{"compound": "trigonal KLuMg₆Se₂S₆", "space_group": "#164", "system": "at T = 300 K", "method": "ML-DFT-r2SCAN", "median lifetime (heat carriers) [ps]": 11.0}
{"compound": "orthorhombic Ca₂GeS₄", "space_group": "#65", "system": "at T = 300 K", "method": "ML-r²SCAN+rVV10", "median lifetime (heat carriers) [ps]": 7.3}
{"compound": "tetragonal BeZnGeO₄", "space_group": "#91", "system": "at T = 300 K", "method": "ML-DFT-r2SCAN", "median lifetime (heat carriers) [ps]": 28.2}
{"compound": "orthorhombic Sr₆Zn₃PtO₁₀", "space_group": "#65", "system": "at T = 300 K", "method": "ML-DFT-r2SCAN", "median lifetime (heat carriers) [ps]": 7.0}
{"compound": "triclinic K₄MgAg₄Sn₂S₉", "space_group": "#2", "system": "at T = 300 K", "method": "ML-DFT-r2SCAN", "median lifetime (heat carriers) [ps]": 5.9}
{"compound": "FeZr4(PS4)6", "space_group": "P-1", "system": "at 300 K", "method": "ML-r²SCAN+U", "median lifetime (heat carriers) [ps]": 10.6}
{"compound": "orthorhombic TlCuO", "space_group": "#63", "system": "at T = 300 K", "method": "ML-r²SCAN+rVV10", "median lifetime (heat carriers) [ps]": 4.3}
{"compound": "ZnIn2SiN4", "space_group": "I-42m", "system": "at 300 K", "method": "ML-DFT-r2SCAN", "median lifetime (heat carriers) [ps]": 60}
{"compound": "tetragonal Al₂Cr₅Fe₃O₁₅", "space_group": "#125", "system": "at T = 300 K", "method": "ML-r²SCAN+U", "median lifetime (heat carriers) [ps]": 27.3}
{"compound": "tetragonal Sr₃Cu₂O₄Br₂", "space_group": "#139", "system": "at T = 300 K", "method": "ML-r²SCAN+rVV10", "median lifetime (heat carriers) [ps]": 5.3}
{"compound": "BiInO3", "space_group": "Pnma", "system": "at 300 K", "method": "ML-DFT-r2SCAN", "median lifetime (heat carriers) [ps]": 7.5}
{"compound": "monoclinic Rb₂Zn₃Cu₂Sb₂S₁₀", "space_group": "#12", "system": "at T = 300 K", "method": "ML-r²SCAN+rVV10", "median lifetime (heat carriers) [ps]": 7.7}
{"compound": "HgPu2Br6", "space_group": "C2/m", "system": "at 300 K", "method": "ML-r²SCAN+rVV10", "median lifetime (heat carriers) [ps]": 8.1}
{"compound": "Y4Ti3GeO14", "space_group": "R-3m", "system": "at 300 K", "method": "ML-DFT-r2SCAN", "median lifetime (heat carriers) [ps]": 1.82}
{"compound": "Ba2AgReO6", "space_group": "Fm-3m", "system": "at 300 K", "method": "ML-DFT-r2SCAN", "median lifetime (heat carriers) [ps]": 1.31}
{"compound": "tetragonal BaCa₂Fe₄Bi₂O₁₁", "space_group": "#139", "system": "at T = 300 K", "method": "ML-r²SCAN+U", "median lifetime (heat carriers) [ps]": 5.1}
{"compound": "monoclinic CaMn₄S₅", "space_group": "#12", "system": "at T = 300 K", "method": "ML-DFT-r2SCAN", "median lifetime (heat carriers) [ps]": 4.7}
{"compound": "monoclinic Mn₂NiSnBi₄O₁₂", "space_group": "#15", "system": "at T = 300 K", "method": "ML-r²SCAN+U", "median lifetime (heat carriers) [ps]": 7.2}
{"compound": "tetragonal HoSeF", "space_group": "#129", "system": "at T = 300 K", "method": "ML-DFT-r2SCAN", "median lifetime (heat carriers) [ps]": 6.0}
{"compound": "monoclinic Mg₂NbN₃", "space_group": "#14", "system": "at T = 300 K", "method": "ML-DFT-r2SCAN", "median lifetime (heat carriers) [ps]": 9.6}
{"compound": "monoclinic Ag₂ZnMnO₄", "space_group": "#10", "system": "at T = 300 K", "method": "ML-r²SCAN+U", "median lifetime (heat carriers) [ps]": 9.9}
{"compound": "tetragonal Na₅Tb₄Si₄O₁₆F", "space_group": "#82", "system": "at T = 300 K", "method": "ML-DFT-r2SCAN", "median lifetime (heat carriers) [ps]": 4.6}
{"compound": "CuSr2F6", "space_group": "P21/c", "system": "at 300 K", "method": "ML-DFT-r2SCAN", "median lifetime (heat carriers) [ps]": 5.0}
{"compound": "Y2SnS5", "space_group": "Pbam", "system": "at 300 K", "method": "ML-DFT-r2SCAN", "median lifetime (heat carriers) [ps]": 7.8}